Estimates, from a fitted model

# ML-estimated hardness [GPa]; ML-estimated total thermal conductivity [W/m·K]; ML-estimated bulk modulus K [GPa]
MgSi2 | 5.0 15.0 63
Cd25S21 | 1.13 8.1 59
Cu1.06Ag0.04Ni0.83Pd0.14Bi0.97S2.96 | 1.70 0.96 56
Ga0.99Fe0.01F3 | 4.02 8.0 30.9
Sr2Ti2LaAgO8 | 6.5 1.38 127
Sc2CH2 | 8.5 9.0 104
Ba2RuW3S10 | 3.14 1.13 42.3
Ta0.89Re0.11 | 4.44 28.9 219
HoNbB2O7 | 9.5 2.38 142
CuNiPdRhSe | 2.57 6.5 143
Hf0.44Nb0.56B2 [P6/mmm] | 19.8 93 272
Li3GaS3 | 2.41 3.78 40.1
YIn2Se | 1.52 21.1 57
Cu0.2Au0.8Sn | 1.84 41.9 77
CsDy6AlCd3Ge7 | 4.06 3.35 71
TmCrGa4 | 4.07 17.2 94
YbPd2Sb2 | 3.18 16.5 89
LiAlS2 [P-1] | 2.54 8.5 46.8
CaSe2 | 2.63 2.13 51
Ta3ScC2 | 10.5 33.3 208
Mg16Cd6Si3Sn6Ge2 | 3.38 1.95 48.7
ZnC0.98Cu0.02O3 | 4.53 3.73 128
TlBr3 | 0.394 0.433 12.7
Be6Zn2PbSe7S3 | 3.44 2.27 63
Y2.99Nd0.01Ga5O12 | 14.9 8.2 177
CoCuS | 2.67 2.05 105
AgHgAsSe3 | 1.06 0.345 30.5
Pt0.64Rh0.36 | 0.84 86 274
Nb2AlB2 | 14.6 36.4 210
HfNbVFeTi | 6.1 14.4 148
Ho3As2 | 3.88 5.1 81
TbSb2Pd5 | 3.08 10.3 120